ML-r²SCAN+rVV10 with HSE06 band edges gives a Ti₂GaN(0001)/hexagonal CuAlO₂(10-10) stack (remark: this method failed a lab check) an electron barrier height of 1.5 eV.
ML-r²SCAN with HSE06's shift predicts that amorphous Bi86Si8B6 oxide (remark: a learned potential made the glass; this method failed a lab check) has a predicted E_Tauc of 3.2 eV.
ML-r2SCAN meta-GGA gives Ca10AlHf8TaSi10O50 [P-1] an effective mass of electrons of 5 m_0.
ML-r2SCAN meta-GGA gives Sr₉Y₂Mg₁₈Zn₂Sn₅ [No. 81] a modulus of elasticity in shear of 22 GPa.
ML-r2SCAN meta-GGA gives CrBe₂B₂ [No. 139] a bulk modulus K of 185 GPa.
ML-r²SCAN+rVV10 gives the (101) surface of SrRh2Te2 [P4/nmm] a γ_surf of 0.8 J/m2.
ML-r²SCAN+rVV10 predicts that Ga₃InTe₆ [No. 36] has an effective mass of electrons of 0.3 m_0.
ML-PBE0 gives Ba₂LuTaO₆ [No. 164] a static ε_r of 37.
ML-DD-RSH-CAM gives N at the O position in NASICON-type RbSn₂(PO₄)₃ (remark: further charges may be stable) an ε(0/-1) − E_v of 5.1 eV.
ML-r²SCAN, quasi-harmonic to first order gives Y5IrRuO12 [C2/m] an average linear CTE at room temperature (r2SCAN) of 7 10⁻⁶/K.
ML-GGA-PBEsol gives BaAuIn3 [I4mm] a ΔE_f of -0.6 eV/atom.
ML-PBEsol+U gives Lu₂Be₆Sn₃Pd₂O₁₉ [No. 1] an ε_inf of 5.4.
ML-r2SCAN meta-GGA predicts that H in Cu at 750 K has a Gibbs free energy of grain boundary segregation of -0.2 eV.
an ML model of the study of a defect (r²SCAN, against HSE06's band edges) gives the Cl interstitial in ScIn₃N₄ [No. 38] (remark: further charges may be stable) a ΔH_f of the defect at E_F = E_VBM + E_g/2 in its most favorable growth limit of 4.5 eV.
ML-r²SCAN+rVV10 gives a KNbO₃(010)/hexagonal CuAlO₂(10-10) junction (remark: this method failed a lab check) a work of interfacial separation of 0.8 J/m2.
ML-r²SCAN+U+rVV10 gives Sr₂LaCuNi₂Mo₂O₁₂ [No. 4] (remark: without LO-TO splitting) a highest Γ-point phonon frequency of 809 cm-1.
ML-HSE06 hybrid DFT gives Tl₂SnIr₂S₆ [No. 1] a predicted VBM–CBM gap of 1.5 eV.
ML-HSE06 hybrid DFT predicts that KRbLaSb₃Se₇ [No. 3] has a predicted VBM–CBM gap of 1.6 eV.
ML-r²SCAN with HSE06's shift gives amorphous 61.3Y₂O₃-38.7TeO₂ (mol%) (remark: a learned potential made the glass; this method failed a lab check) a predicted E_Tauc of 4.0 eV.
ML-r2SCAN meta-GGA predicts that a (1-12)-oriented Ca₂Tc₃O₁₀ surface [No. 1] has a γ_surf of 0.7 J/m2.
ML-r2SCAN meta-GGA gives Ca₃Zn₂ [No. 136] a ΔE_f of -0.2 eV/atom.
ML-r2SCAN meta-GGA gives the (101) surface of Gd2Ge2O7 [P41212] a γ_surf of 1.2 J/m2.
ML-HSE06+SOC gives the interface of Ga₀.₆₂₅In₀.₃₇₅As with In₀.₅Al₀.₅As₀.₅P₀.₅, (001) orientation, at the in-plane lattice constant of GaAs (remark: this method failed a lab check) a conduction band step from In₀.₃₇₅Ga₀.₆₂₅As to In₀.₅Al₀.₅As₀.₅P₀.₅ of 0.6 eV.
ML-r²SCAN+rVV10 predicts that Ba4Hg2Te3O3 [R-3] has an effective mass of electrons of 0.3 m_0.